According to ML-r²SCAN with spin–orbit coupling, Cu4Ga3AlSe8 (P1) has a VB spin splitting of 0.30 meV. At the ML-r²SCAN with spin–orbit coupling level, monoclinic Bi10 Cd3 P2 S24 Zn9 (C2/c) shows a VB spin splitting of 0.00 meV. At the ML-r²SCAN with spin–orbit coupling level, trigonal Ca15 Cr3 N15 V1 (P$\bar{3}$m1) shows a VB spin splitting of 0.00 meV. According to ML-r²SCAN with spin–orbit coupling, monoclinic lithium yttrium tungstate (LiYW$_2$O$_8$) (C2/c) has a VB spin splitting of 0.00 meV.